| Formula | Symmetry | System | Functional | Remark | Result |
|---|---|---|---|---|---|
| Fm-3m Au(110) on F-43m GaP(110), fit 2 | - | - | ML-r²SCAN+rVV10 with HSE06 band edges | this method failed a lab check | electron barrier 1.36 eV |
| InCu2 | P6/mmm | - | ML-DFT-r2SCAN | - | phonon-limited resistivity at 300 K 5.8 μΩ cm |
| LaTa4Pt5 | P4/mmm, No. 123 | - | ML-DFT-r2SCAN | - | plasma frequency 5.08 eV |
| AuScS2 | P42/nmc, No. 137 | - | ML-DFT-r2SCAN | - | energy of formation -1.28 eV/atom |
| C16H12K2O6 | P21/c, No. 14 | substitutional fluorine on the oxygen site (F_O) | ML-DFT-HSE06 | further charges may be stable | transition level above valence band (+1/0) 2.71 eV |
| amorphous Ge0.11As0.33Se0.14S0.42 | - | - | an ML model of a learned potential | - | density 3.28 g/cm³ |
| MgGe3O4 | P212121, No. 19 | - | ML-r²SCAN+rVV10 | - | shear modulus 28.2 GPa |
| Sr8NiAgO3 | C2/m, No. 12 | - | ML-DFT-r2SCAN | - | predicted band gap 0.00 eV |